Machine-learning estimates, not calculations

## monoclinic HfO2, Se on O's site next to interstitial F
ML-estimated HSE06 results
complex binding energy for total charge -1: 0.52 eV

## 4H-SiC in P63mc, extra, interstitial Co atom beside an Al_C substitution
ML-predicted HSE06 results
reaction energy gain for Al_C(-1) + Co_i(0) → Al_C–Co_i(-1): 0.49 eV